formula & space group & system & theory & remark & result \\
\hline
Ba3Fe2O6 & No. 64 & - & ML-PBEsol+U & without LO-TO splitting & ω_max(Γ) 663 cm-1 \\
Ba4GaO & Cmcm & - & ML-r²SCAN & - & shear modulus 9.1 GPa \\
ZrRu on InAs(001) & - & - & ML-r²SCAN with HSE06 band edges & this method failed a lab check & electron injection barrier -0.48 eV \\
Mg16CrCu2Sn6Se32 & Pnma & - & ML-r²SCAN+rVV10 & - & shear modulus 22.1 GPa \\
ScSnTe3 & P21/m & - & ML-HSE & - & predicted E_gap 0.00 eV \\
Ra3V2Si4O14 & C2/c & - & ML-r²SCAN+U & - & effective mass of holes 21.8 m0 \\
ordered Mg0.5Zn0.5Te0.5Se0.5(10-10) surface & No. 156 & - & an ML model of the study of adsorption in HSE06 (starting from r²SCAN+rVV10's structures) & - & adsorption energy E_ads of O at the HSE06 level 1.29 eV \\
I-42d CuInS2(110) on I-42d SiO2(101) & - & - & ML-r²SCAN+rVV10 & this method failed a lab check & work of separation W_sep 1.56 J/m2 \\
K3AgP2O7(111) surface & No. 20 & from the bulk band edges & ML-HSE & - & ionization potential (IP) 5.37 eV \\
Sb(01-12)/1L BiOBr junction & - & - & ML-r²SCAN+rVV10 with HSE06 band edges & this method failed a lab check & electron injection barrier -0.29 eV \\
two-layer ZrBr2 & - & - & ML-r²SCAN+rVV10 & this method failed a lab check & ideal work of separation 0.250 J/m2 \\
Y3PV2O12 & No. 15 & - & ML-r²SCAN & - & bulk modulus 140 GPa \\
YBeZn & No. 1 & - & ML-GGA-PBEsol & - & room-temperature resistivity 59 μΩ-cm \\
Mg3BeTe4 & I-42m & neutral Te vacancy, Te-rich & ML-r²SCAN & - & formation energy 3.88 eV \\
NiVSe3 & No. 40 & - & ML-r²SCAN & - & plasma energy ħω_p (r2SCAN) 1.67 eV \\
AuAlGe & No. 11 & - & ML-r²SCAN & - & shear modulus 24.9 GPa \\
CdBe4Te4Se(010) surface & No. 44 & from the bulk band edges & ML-HSE & - & ionization potential (IP) 5.58 eV \\
amorphous Nb77Si14Ti9 oxide & - & - & ML-r²SCAN+rVV10 & a learned potential made the glass & modulus of elasticity in tension 66 GPa \\
BiNi32Ta15O72 & No. 143 & - & ML-HSE & - & predicted E_gap 3.19 eV \\
BaSi3 gate electrode on a-Al2O3 & - & - & ML-r²SCAN & a learned potential made the glass; this method failed a lab check & EWF 3.35 eV \\
Mg4Zn7CdS12 & No. 7 & - & ML-HSEsol & - & high-frequency dielectric constant 4.62 \\
ordered Mg0.5Hg0.5Te & No. 122 & F on the Te site, Δμ at the growth limit of lowest defect ΔHf & ML-r²SCAN+rVV10 with HSE06 band edges & further charges may be stable & defect formation energy E^f for a mid-gap Fermi level 1.64 eV \\
Ga3AsSe3 & No. 17 & carriers: holes & ML-HSE06 with spin-orbit coupling where it matters, averaged at 300 K, over all directions & - & avg. mh* at the HSE06 level 0.72 m0 \\
Sr0.5Ca0.5Zr0.25Ti0.75O3/LaAl0.5Ga0.5O3 heterojunction, strained to PbSnO3 (001) & - & - & an ML model of a dielectric-dependent hybrid+SOC & this method failed a lab check & Ev(Sr0.5Ca0.5Zr0.25Ti0.75O3) - Ev(LaAl0.5Ga0.5O3) 0.00 eV \\